Within ML-r2SCAN+rVV10, Zn(0001) on Mo5Si3(101) (W5Si3 structure) (remark: this method failed a lab check) is found to have a work of separation of 2.54 J/m². Within ML-r2SCAN+rVV10, TiAl(101)/ZrSi(210) (remark: this method failed a lab check) is found to have a work of separation of 2.97 J/m².